Estimated by a model fitted to DFT

estimated r2SCAN gives mobile interstitial Zr [0] in silicon a migration energy of 2.21 eV.
estimated HSE06 gives interstitially diffusing Ta in charge state +2 in SiC (F-43m) (3C) a migration enthalpy of 2.01 eV.
estimated r2SCAN predicts that the Sr_Ga-V_Ga pair, q = +2 in zinc-blende GaSb has a hopping barrier for long-range diffusion of 2.02 eV.
ML-predicted r2SCAN gives F atom at an interstitial site carrying total charge -1 in TiO2 (anatase) a migration barrier of 0.58 eV.
ML-predicted r2SCAN predicts that Re atom at an interstitial site in charge state +2 in BN (P63/mmc) (hexagonal) has a migration barrier of 0.71 eV.
ML-predicted HSE06 predicts that interstitially diffusing Zr [+2] in SnO (P4/nmm) (tetragonal) has a migration enthalpy of 1.2 eV.
surrogate HSE06 predicts that interstitial Pt atoms in charge state +1 in In0.5Ga0.5As, with In and Ga in alternate (001) planes (the real alloy is mostly random) has a migration barrier of 0.52 eV.
estimated HSE06 gives C in interstitial configuration in the -2 charge state in GeO2 (P42/mnm) (rutile) a migration barrier of 1.65 eV.
ML-estimated r2SCAN predicts that La hopping via vacancies in AlAs (F-43m) (zinc-blende, on Al's site, paired with a vacancy of Al, charge -3) has a migration barrier of 2.34 eV.
surrogate r2SCAN gives Sb_Ni + V_Ni complex in NiSi2 (fluorite-type) a migration barrier of 3.41 eV.
ML-r2SCAN predicts that Ga migration by the vacancy mechanism in ZrO2 (P42/nmc) (tetragonal, on O's site, paired with a vacancy of O, charge -1) has a migration enthalpy of 2.83 eV.
ML-predicted HSE06 predicts that interstitially diffusing Ga in charge state 0 in BeO (P63mc) (wurtzite) has a rate-limiting migration barrier of 1.04 eV.
surrogate r2SCAN gives interstitially diffusing Hf with charge 0 in zinc-blende GaAs an activation energy for migration of 1.63 eV.
ML-HSE06 predicts that Sb_int, q = +3 in fluorite CaF2 has a migration barrier of 1.94 eV.
estimated r2SCAN gives the F_Se–V_Se complex in charge state +1 in ZnSe (F-43m) (zinc-blende) a hopping barrier for long-range diffusion of 2.21 eV.
ML-estimated r2SCAN predicts that interstitial Cr with charge +3 in YF3 (Pnma) (orthorhombic) has an activation energy for migration of 1.86 eV.
ML-predicted HSE06 predicts that the interstitial In atom in the +1 charge state in ZnTe (F-43m) (zinc-blende) has a rate-limiting migration barrier of 0.97 eV.
ML-r2SCAN gives K on interstitial sites in charge state +1 in rutile SnO2 a migration energy of 0.29 eV.
ML-estimated r2SCAN gives Fe(i) with charge +1 in orthorhombic Si2N2O a long-range migration barrier of 0.39 eV.
surrogate r2SCAN gives the +1 state of I_O–V_O pair in β-Ga2O3 a migration enthalpy of 3.71 eV.
surrogate r2SCAN predicts that Re interstitial [+1] in HfO2 (Pca21) (polar orthorhombic) has a migration enthalpy of 2.55 eV.
surrogate r2SCAN predicts that Lu(i)^+1 in ZnO (P63mc) (wurtzite) has a rate-limiting migration barrier of 1.02 eV.
surrogate HSE06 gives Re hopping via vacancies in YOF (R-3m) (rhombohedral, on Y's site, paired with a vacancy of Y, charge -2) a migration energy of 3.42 eV.
ML-r2SCAN predicts that the Se_C-V_C pair in the +1 charge state in C (diamond-cubic) has an energy barrier for diffusion (excluding formation) of 8.9 eV.
ML-predicted r2SCAN predicts that Cu_i [0] in SiO2 (P3221) (α-quartz) has a migration barrier of 0.09 eV.
surrogate HSE06 predicts that Au migration by the interstitial mechanism in Al2O3 (R-3c) (corundum, charge +3) has a diffusion barrier of 2.57 eV.
ML-estimated r2SCAN predicts that the -2 state of vacancy-mediated C_Te (V_Te partner) in CdTe (zinc-blende) has a migration barrier of 1.84 eV.
estimated r2SCAN gives Te migration by the vacancy mechanism in Ge (Fd-3m) (diamond-cubic, on Ge's site, paired with a vacancy of Ge, charge 0) a long-range migration barrier of 1.24 eV.
surrogate r2SCAN predicts that interstitial Ca in the +2 charge state in ZrSiO4 (I41/amd) (zircon-type) has an energy barrier for diffusion (excluding formation) of 0.31 eV.
ML-estimated r2SCAN gives the +1 state of interstitial Mn in Y2O3 (bixbyite) a migration barrier of 0.76 eV.
ML-predicted r2SCAN predicts that the +1 state of Bi atom at an interstitial site in InP (F-43m) (zinc-blende) has a diffusion barrier of 0.99 eV.